According to ML-r2SCAN, AlGe6 (P-3m1) has a predicted Eg of 0.00 eV.